Estimates for ideal, clean interfaces

estimated r2SCAN+rVV10 run on Mo₅Si₃(101) (I4/mcm) on top of Ta₅B₆(010) (Cmmm) finished: work of separation = 5.48 J m⁻²
estimated r2SCAN+rVV10 run on AuZn(100) (Pm-3m) on top of Re(10-10) (P6₃/mmc) finished: work of separation = 3.28 J m⁻²
estimated r2SCAN+rVV10 run on Ir(100) (Fm-3m) on top of MnAs(10-10) (P6₃/mmc) finished: work of separation = 3.58 J m⁻²
estimated r2SCAN+rVV10 run on PdTe(10-10) (P6₃/mmc) on top of W(100) (Im-3m) finished: work of separation = 3.21 J m⁻²
estimated r2SCAN+rVV10 run on P-3m1 Ta2C(0001) on P-3m1 ThCu2P2(0001) (remark: this method failed a lab check: work of separation) finished: work of separation = 3.19 J m⁻²
estimated r2SCAN+rVV10 run on CdSe(110) (F-43m) on top of Cu₂ZnSiTe₄(103) (I-42m) finished: work of separation = 0.5 J m⁻²
estimated r2SCAN+rVV10 run on Au(111) (Fm-3m) on top of GeTe(11-20) (R3m) (remark: this method failed a lab check: work of separation) finished: work of separation = 1.08 J m⁻²
estimated r2SCAN+rVV10 run on YSi₂(11-20) (P6/mmm) on top of GaAs(111)A (F-43m) (remark: this method failed a lab check: work of separation) finished: work of separation = 1.17 J m⁻²
estimated r2SCAN+rVV10 run on Nb₄O₅(100) (P4₂/nmc) on top of Pt(111) (Fm-3m) finished: work of separation = 4.63 J m⁻²
estimated r2SCAN+rVV10 run on FePt(101) (P4/mmm) on top of TbMg(110) (Pm-3m) finished: work of separation = 3.18 J m⁻²
estimated r2SCAN+rVV10 run on FePt(101) (P4/mmm) on top of PtSn(10-10) (P6₃/mmc) finished: work of separation = 2.2 J m⁻²
estimated r2SCAN+rVV10 run on Co₂FeAl(111) (Fm-3m) on top of PdTe(10-11) (P6₃/mmc) finished: work of separation = 2.83 J m⁻²
estimated r2SCAN+rVV10 run on R-3m Sr3V2O8(01-12) on Fm-3m MgS(100) finished: work of separation = 0.83 J m⁻²
estimated r2SCAN+rVV10 run on RuB₂(100) (Pmmn) on top of Y₂C(0001) (R-3m) finished: work of separation = 3.3 J m⁻²
estimated r2SCAN+rVV10 run on R-3m CsICl2(12-32) on Pnma Ca2GeO4(100) finished: work of separation = 0.48 J m⁻²
estimated r2SCAN+rVV10 run on Pbca PdSe2(001) on P4/nmm BaZrN2(001) finished: work of separation = 0.89 J m⁻²
estimated r2SCAN+rVV10 run on Mo₂GaC(0001) (P6₃/mmc) on top of Ir(111) (Fm-3m) finished: work of separation = 6.04 J m⁻²
estimated r2SCAN+rVV10 run on Mo(111) (Im-3m) on top of Cu(110) (Fm-3m) finished: work of separation = 3.83 J m⁻²
estimated r2SCAN+rVV10 run on zircon-structured YVO₄(110)–Mo(110) interface (remark: this method failed a lab check: a work of adhesion's change between two substrates) finished: work of separation = 1.72 J m⁻²
estimated r2SCAN+rVV10 run on MnP-structured PtSi(210)–Tl(0001) interface (remark: this method has passed no lab check, and failed one on pairs that react) finished: work of separation = 1.33 J m⁻²
estimated r2SCAN+rVV10 run on YMg(100) (Pm-3m) on top of Sb₂Se₃(100) (Pnma) (remark: this method failed a lab check: work of separation) finished: work of separation = 3.61 J m⁻²
estimated r2SCAN+rVV10 run on calcium hexaboride-structured YB₆(111)–RuAl(110) interface (remark: this method has passed no lab check, and failed one on pairs that react) finished: work of separation = 2.89 J m⁻²
estimated r2SCAN+rVV10 run on I41/amd Sn(110) on P63/mmc NiAs(10-10) finished: work of separation = 1.38 J m⁻²
estimated r2SCAN+rVV10 run on Th(110) (Fm-3m) on top of CrSb(0001) (P6₃/mmc) finished: work of separation = 2.56 J m⁻²